Machine-learning estimates for real and hypothetical materials (not simulated directly).

Formula  Symmetry  Theory  Predicted absorption onset energy minus bandgap [eV]
K2Pd(NO2)2Cl2  P-1, no. 2  ML-r2SCAN shifted to the HSE06 gap  0.202